Li3AgW2S8 [P-1, No. 2] was studied in ML-r2SCAN meta-GGA, where its shear modulus equals 8.1 GPa.

Be2Al2O5 [P42/m] was studied in ML-r2SCAN meta-GGA, where its mean lattice thermal conductivity with one isotope of each element at 300 K by the Boltzmann equation in r2SCAN equals 33 W/(m K).

Within ML-r2SCAN meta-GGA, the (110) surface of TcMg2 [I4/mmm] is found to have a work function of 3.96 eV.

Within ML-HSE06 hybrid DFT, the Te(K) defect in K2Te3O7 [P-1, No. 2] (remark: further charges may be stable) is found to have a transition level above valence band (0/-1) of 2.97 eV.

The N(O) defect in cubic inverse perovskite Ca3SiO (at the allowed chemical potentials that minimize its formation energy) was studied in ML-r2SCAN with HSE06 band edges (remark: further charges may be stable), where its formation energy with Fermi level in mid gap equals -0.35 eV.

Within ML-r2SCAN+rVV10, Sb27Te56Se17 glass (remark: a learned potential made the glass) is found to have a formation energy of -0.01 eV/atom.

Within ML-r2SCAN meta-GGA, the CdAt(11-20) surface [P-3m1, No. 164] is found to have a surface energy of 0.12 J/m2.

Within ML-r2SCAN+rVV10, Sc2V2C3 [C2/m, No. 12] is found to have a shear modulus of 124 GPa.

Within ML-r2SCAN+rVV10, PbSn3Se4 [Pm, No. 6] is found to have a bulk modulus of 31.6 GPa.

Eu7H12Cl2 [P-6] was studied in ML-r2SCAN meta-GGA, where its hole mass equals 37 m_e.

Within an ML model of a dielectric-dependent hybrid + spin-orbit coupling, a Ba0.5Pb0.5TiO3/SrHfO3 heterostructure, pseudomorphic on BaTiO3(001) (remark: this method failed a lab check) is found to have a hole barrier from the first layer into the second of 1.36 eV.

Ni(111) deposited on TiN(001) (rock salt type) was studied in ML-r2SCAN+rVV10 (remark: this method failed a lab check), where its work of separation equals 2.74 J/m².